Estimates, from a fitted model

ML-estimated work function [eV]
Mn0.5Ta0.5 4.31
FeTe0.9016Se0.0184 4.75
TlBi0.56Sb0.44Te2 4.75
SnH5CI2.29Br0.71N2 4.89
Ca0.3Eu0.7O 2.64
AlTb0.3Ho1.7 3.33
PS2 5.18
NaSr2InC4N8 4.49
S0.4Sb0.6 5.08
Ir0.0324Hf0.7776Se2 5.24
PdCo0.95Mg0.05O2 5.04
SrCd6 3.91
TlBi0.51Sb0.49Te2 4.75
HoGe6O8 4.90
W2Mo4Ho3 3.08
ReNBr4 5.04